Properties predicted by machine learning for materials that may not exist (not calculations)

1. rhodium (001)/Ca-ended calcium titanate (010) (orthorhombic perovskite type): ML-r²SCAN+rVV10 (remark: this method failed a lab check) W_sep 1.36 J m⁻²
2. sodium (110)/Ta-ended tantalum diboride (0001) (aluminium diboride type): ML-r²SCAN+rVV10 (remark: this method failed a lab check) W_sep 1.52 J m⁻²